Learned estimates of DFT results for real and hypothetical materials.

Crystal  Space group  Theory  Transverse acoustic velocity [km/s]
monoclinic Li4Sr2MgSi2N6  C2/m, no. 12  ML-r²SCAN  4.6
monoclinic NbVO5  C2/c, no. 15  ML-r²SCAN  3.6
orthorhombic SrNb2S4  Pbcm, no. 57  ML-r²SCAN  3.1
monoclinic Rb2B2Se3O  C2, no. 5  ML-r2SCAN+rVV10  1.6
cubic Ta6Fe16Ga7  Fm-3m, no. 225  ML-r²SCAN  2.7
triclinic CuPuF6  P-1, no. 2  ML-r²SCAN  1.8
monoclinic K2Rb2CeSiO6  C2/c, no. 15  ML-r²SCAN  2.5
tetragonal MgCr9CuN12O  I-42m, no. 121  ML-r²SCAN  4.1
Ru7RhSi8  Pm-3m  ML-r²SCAN  3.5
Y2CoPt3Sb4  P-4m2  ML-r²SCAN  1.6
LaNiPdAs2  P4/nmm  ML-r²SCAN  2.5
tetragonal LaCrFeAs2  I-4m2, no. 119  ML-r²SCAN  2.3
tetragonal Al3Ge3Te2  I-4, no. 82  ML-r²SCAN  2.3
orthorhombic CrNiSi  Pnma, no. 62  ML-r²SCAN  3.7
orthorhombic NbPdSe5  Cmcm, no. 63  ML-r2SCAN+rVV10  1.8
Sc6IrZnO  F-43m  ML-r²SCAN  2.7
B11H10Cl2CuIN2Te2  P-1  ML-r2SCAN+rVV10  1.5
rhombohedral Zr3Sn5Ge6Mo3  R32, no. 155  ML-r²SCAN  3.0
tetragonal EuCu2Sb2  I4/mmm, no. 139  ML-r²SCAN  1.6
Y9Ti2Co3Re6Ag3  P-1  ML-r²SCAN  2.1
tetragonal Sc4FeGe4Ir3Ru  P4/mbm, no. 127  ML-r²SCAN  2.9
hexagonal ScTaGe  P-62m, no. 189  ML-r²SCAN  2.9
tetragonal CaRuPdB2  I-4m2, no. 119  ML-r²SCAN  3.3
tetragonal ScRu3Al2  P4/mmm, no. 123  ML-r²SCAN  3.3